Q: What does ML-r²SCAN+rVV10 give for an Ag(001) coating on ReB$_{2}$(11$\bar{2}$0) (rhenium diboride type) (remark: this method failed a lab check)?
A: The separation work is 2.79 J/m².